Approximate values: calculated results with some random noise added.

The approximate DFT-r2SCAN result for the E_seg,min of the Ir host with Cd solute at T = 550 K is about -1.21 eV.
The approximate DFT-r2SCAN value of the upper bound on the migration barrier in the (1 0 0) plane for vacancy-mediated C diffusion on the O sublattice in polar orthorhombic HfO2 (Pca21, no. 29, -2 charge state) is about 2.96 eV.
Note that the approximate DFT-HSE06 association energy (positive means attraction) for neutral pair from neutral constituents for Zr_Sc–H_i in C-type Sc2O3 is 3.09 eV.
For substitutional As on Ge site 2 of plane 2, with 4 Ge nearest neighbors, in sample 1 of an amorphous Ti0.50Ge0.50 contact to Ge, the approximate r²SCAN (Ansatz, unrelaxed) change in electron Schottky barrier height is about -0.35 eV.
With exchange and correlation described by approximate DFT-r2SCAN, the minimum energy found with respect to the nearest pair for charge +2 and defect–defect distance 4.4 Å for Cl_O–Hf_Ga in monoclinic Ga2O3 is -0.11 eV.
This section concerns phosphorene monolayer/ZrSiSe (remark: this method failed a lab check: a barrier's change between two contacts, against spectra), whose n-type Schottky barrier in approximate r²SCAN+rVV10 with HSE06 band edges is 0.64 eV.
Estimated VBM of GaP relative to Si for the heterojunction formed by GaP on (001)-oriented Si (approximate DFT-HSE06): about -0.7 eV.
Modelling substitutional Se on the As site at the Al0.5Ga0.5As/GaAs(001) interface (0.78×10¹⁴ per cm²) with approximate DFT-r2SCAN, one finds that the energy of segregation to the interface from within GaAs is -0.09 eV.
In approximate HSE06+SOC, the CBM of the second layer relative to the first layer associated with GaAs0.5Sb0.5/AlAs0.3125Sb0.6875 on InP(001) is about 0.30 eV.
The approximate DFT-HSE06 E_mig within the (0 0 1) plane for C_i diffusion in hexagonal BN (P63/mmc, no. 194, -2 charge state) is about 0.6 eV.
For Si on Zr's site next to interstitial F in monoclinic ZrO2 (P21/c) (remark: some electrons of Si_Zr–F_i(-3) may be the host's own; Si_Zr–F_i can rearrange into a lower defect; some electrons of Si_Zr(-2) may be the host's own; F_i can rearrange into a lower defect), we find the approximate DFT-HSE06 association energy (positive means attraction) for (Si_Zr-F_i)^3- from Si_Zr^2- + F_i^- to be about -0.26 eV.
Turning to Ti_i diffusion in fluorite-type CaF2 (Fm-3m, no. 225, +2 charge state, unpaired electrons: 2), the approximate DFT-HSE06 E_mig for 3D diffusion amounts to 3.3 eV.
For a system consisting of PtSe2 monolayer/TaSe2, the approximate r²SCAN+rVV10 work of adhesion W_adh for rigid separation is about 0.7 J/m^2.
